Al12Ni13Pt2Zn3 (space group P-1) by ML-DFT-r2SCAN -> estimated VBM–CBM gap 0.00 eV
N4P2Ra (space group Cc) by ML-DFT-r2SCAN -> bulk modulus B_0 107 GPa